Surrogate-model predictions

ML-r2SCAN+rVV10 predicts that Pnnm NiSb2(010) on C2/m As2Te3(100) (remark: this method failed a lab check: work of separation) has a work of separation of 0.66 J/m^2.
ML-r2SCAN+rVV10 predicts that orthorhombic ZrGe2(010) on a cubic Li2Te(111) substrate (remark: this method failed a lab check: work of separation) has a work of separation of 0.84 J/m^2.
ML-r2SCAN+rVV10 gives tetragonal AuBr(001) on an orthorhombic BaZnF4(010) substrate a work of separation of 0.21 J/m^2.
ML-r2SCAN+rVV10 predicts that Pm-3m YPd3(110) on Fddd Ag2SO4(011) (remark: this method failed a lab check: work of separation) has a work of separation of 2.63 J/m^2.
ML-r2SCAN+rVV10 predicts that monoclinic Ca3V2O8(100) on a cubic LiF(100) substrate has a work of separation of 0.54 J/m^2.
ML-r2SCAN+rVV10 predicts that cubic Cu2O(111) on an orthorhombic TcP3(100) substrate has a work of separation of 1.83 J/m^2.
ML-r2SCAN+rVV10 predicts that Pm-3n V3Ge(100) on P6422 TaSi2(10-11) has a work of separation of 3.94 J/m^2.
ML-r2SCAN+rVV10 predicts that Pd(001) bonded to polar orthorhombic hafnia-structured HfO2(100) (remark: this method failed a lab check: a work of adhesion's change between two substrates) has a work of separation of 1.36 J/m^2.
ML-r2SCAN+rVV10 predicts that cubic Pd(110) on a hexagonal Sc5Ge3(0001) substrate has a work of separation of 4.92 J/m^2.
ML-r2SCAN+rVV10 gives I4/mcm V5Si3(100) on P4/mcc NbTe4(110) a work of separation of 3.04 J/m^2.
ML-r2SCAN+rVV10 gives Cu(001) on WO3(−101) (monoclinic tungsten trioxide structure) (remark: this method failed a lab check: a work of adhesion's change between two substrates) a work of separation of 0.92 J/m^2.
ML-r2SCAN+rVV10 gives cubic DyH2(111) on a cubic SmRh(111) substrate a work of separation of 2.13 J/m^2.
ML-r2SCAN+rVV10 predicts that rhombohedral GaF3(01-12) on a tetragonal LiOH(001) substrate has a work of separation of 0.3 J/m^2.
ML-r2SCAN+rVV10 gives Pm-3m TmAu(111) on P63/mmc Ti2InN(0001) a work of separation of 3.07 J/m^2.
ML-r2SCAN+rVV10 predicts that Pnma Ca2Sn(100) on P63mc AlN(10-10) has a work of separation of 1.65 J/m^2.
ML-r2SCAN+rVV10 predicts that cubic ZrRu(100) on a tetragonal PdS(100) substrate (remark: this method failed a lab check: work of separation) has a work of separation of 4.16 J/m^2.
ML-r2SCAN+rVV10 gives orthorhombic SrZnO2(001) on a tetragonal Bi2O2Se(101) substrate a work of separation of 0.68 J/m^2.
ML-r2SCAN+rVV10 gives cubic Nb3Te(111) on a trigonal Ni2In3(0001) substrate a work of separation of 3.35 J/m^2.
ML-r2SCAN+rVV10 predicts that rhombohedral IrF3(10-14) on a monoclinic MgWO4(010) substrate has a work of separation of 1.72 J/m^2.
ML-r2SCAN+rVV10 gives orthorhombic Zn2SnO4(001) [spinel (100)] on a tetragonal InGaAs2(100) [zincblende (110)] substrate a work of separation of 1.25 J/m^2.
ML-r2SCAN+rVV10 gives cubic NaCl(100) on a cubic BeTe(110) substrate a work of separation of 0.2 J/m^2.
ML-r2SCAN+rVV10 gives cubic ThN(110) on a trigonal Ta2N(10-10) substrate a work of separation of 3.59 J/m^2.
ML-r2SCAN+rVV10 predicts that tetragonal TaP(101) on a hexagonal Er(0001) substrate has a work of separation of 3.96 J/m^2.
ML-r2SCAN+rVV10 gives trigonal SiTe2(01-11) on a cubic BP(110) substrate (remark: this method failed a lab check: work of separation) a work of separation of 0.88 J/m^2.
ML-r2SCAN+rVV10 predicts that hexagonal Ru(10-10) on a hexagonal YbSi2(10-11) substrate has a work of separation of 4.02 J/m^2.
ML-r2SCAN+rVV10 gives cubic AcH2(111) on a rhombohedral SnSb2Te4(0001) substrate (remark: this method failed a lab check: work of separation) a work of separation of 1.38 J/m^2.
ML-r2SCAN+rVV10 gives cubic NdB6(111) on a cubic ScAl3(100) substrate a work of separation of 1.96 J/m^2.
ML-r2SCAN+rVV10 gives hexagonal CoSn(20-21) on a cubic Rh(110) substrate a work of separation of 3.54 J/m^2.
ML-r2SCAN+rVV10 gives Cmcm ZrSi2(010) on R-3m CaCN2(01-12) (remark: this method failed a lab check: work of separation) a work of separation of 1.45 J/m^2.
ML-r2SCAN+rVV10 gives W(111) (Im-3m) on a tetragonal K2PtCl4(100) substrate (remark: this method failed a lab check: work of separation) a work of separation of 0.75 J/m^2.
ML-r2SCAN+rVV10 gives cubic LaTe(100) on a hexagonal Nb2AlC(0001) substrate a work of separation of 2.09 J/m^2.
ML-r2SCAN+rVV10 predicts that tetragonal Hf2Ge(101) on a hexagonal HfB2(11-20) substrate has a work of separation of 3.8 J/m^2.